Estimates for ideal, clean interfaces

1. potassium magnesium fluoride (110) with a manganese(II) fluoride (100) overlayer: estimated r2SCAN+rVV10 W_sep 0.9 J/m^2
2. P63/mmc Nb4AlC3(0001) on P42/mnm MoO2(101): estimated r2SCAN+rVV10 W_sep 3.7 J/m^2
3. tin dioxide (101) with a platinum monogermanide (011) overlayer: estimated r2SCAN+rVV10 (remark: this method failed a lab check: work of separation) W_sep 1.3 J/m^2
4. AlInN₂(100) [wurtzite (11-20)] with a TaIr₃(100) overlayer: estimated r2SCAN+rVV10 (remark: this method failed a lab check: work of separation) W_sep 4.5 J/m^2
5. film of AgMg(110) on sodium tantalate (120) (orthorhombic perovskite type): estimated r2SCAN+rVV10 (remark: this method failed a lab check: a work of adhesion's change between two substrates) W_sep 0.7 J/m^2
6. Zr₂N₂S(0001) with a cobalt monosilicide (100) overlayer: estimated r2SCAN+rVV10 (remark: this method failed a lab check: work of separation) W_sep 2.1 J/m^2
7. Co₂MnSn(110) with a Ta₂AlC(0001) overlayer: estimated r2SCAN+rVV10 W_sep 4.7 J/m^2
8. P4/nmm TaMoN(001) on Pm-3m PrMg(100): estimated r2SCAN+rVV10 W_sep 1.9 J/m^2
9. Cmcm ScSi(111) on R-3m AgScO2(01-12): estimated r2SCAN+rVV10 (remark: this method failed a lab check: work of separation) W_sep 1.6 J/m^2
10. film of palladium(001) on TaN-terminated tantalum nitride (0001) (ε-TaN structure): estimated r2SCAN+rVV10 (remark: this method has passed no lab check, and failed one on pairs that react) W_sep 2.6 J/m^2
11. Pt₂Ge₃(100) with a body-centered cubic tungsten(110) overlayer: estimated r2SCAN+rVV10 W_sep 3.8 J/m^2
12. copper dialuminide (110) with a neodymium(0001) overlayer: estimated r2SCAN+rVV10 W_sep 2.6 J/m^2
13. F-43m LuNiSb(110) on Fm-3m GeTe(110): estimated r2SCAN+rVV10 W_sep 1.9 J/m^2
14. trigonal lanthanum oxide (0001) with a scandium vanadate (101) overlayer: estimated r2SCAN+rVV10 W_sep 1.4 J/m^2
15. lanthanum chromite (001) with a Co₂MnSi(110) overlayer: estimated r2SCAN+rVV10 (remark: this method failed a lab check: work of separation) W_sep 1.5 J/m^2
16. Ba₃GeO(010) with a cadmium oxide (100) overlayer: estimated r2SCAN+rVV10 W_sep 1 J/m^2
17. zirconium(0001) with a tantalum disilicide (0001) overlayer: estimated r2SCAN+rVV10 W_sep 4.3 J/m^2
18. I-4 Zr3Te(100) on Pnma Cr3C2(001): estimated r2SCAN+rVV10 W_sep 3.5 J/m^2
19. InGaAs₂(100) [zincblende (110)] with a LaGa₂(101̄1) overlayer: estimated r2SCAN+rVV10 (remark: this method failed a lab check: work of separation) W_sep 1.5 J/m^2
20. SrN₂O₆(110) with a lanthanum hafnate (110) overlayer: estimated r2SCAN+rVV10 W_sep 0.9 J/m^2
21. Hf₃AlN(001) with a body-centered cubic tungsten(110) overlayer: estimated r2SCAN+rVV10 W_sep 4.3 J/m^2
22. lead sulfide (100) with a potassium azide (001) overlayer: estimated r2SCAN+rVV10 W_sep 0.3 J/m^2
23. platinum(110) with a zirconium nitride (100) overlayer: estimated r2SCAN+rVV10 W_sep 3.7 J/m^2
24. P63/mmc AuSn(10-11) on P63/mmc BaAgP(10-10): estimated r2SCAN+rVV10 (remark: this method failed a lab check: work of separation) W_sep 1.1 J/m^2
25. film of AgMg(110) on zirconia(101) (tetragonal zirconia structure): estimated r2SCAN+rVV10 (remark: this method failed a lab check: a work of adhesion's change between two substrates) W_sep 1 J/m^2
26. Ti₅Si₄(100) with a cubic lanthanum(111) overlayer: estimated r2SCAN+rVV10 W_sep 2.9 J/m^2
27. Pnma PdGe(101) on I4/mcm Mo2B(101): estimated r2SCAN+rVV10 W_sep 3.6 J/m^2
28. TiGa₃(001) with a titanium diboride (101̄2) overlayer: estimated r2SCAN+rVV10 W_sep 3.6 J/m^2
29. ruthenium diboride (110) with an Ir₂Si(001) overlayer: estimated r2SCAN+rVV10 W_sep 4.4 J/m^2
30. P21/c Sr2B2O5(001) on Pm-3m Sr3BiN(110): estimated r2SCAN+rVV10 W_sep 0.9 J/m^2
31. potassium magnesium hydride (110) with a rhodium(110) overlayer: estimated r2SCAN+rVV10 (remark: this method failed a lab check: work of separation) W_sep 2.6 J/m^2
32. P-3m1 MgO2H2(0001) on C2/c ZnSiO3(100): estimated r2SCAN+rVV10 W_sep 1 J/m^2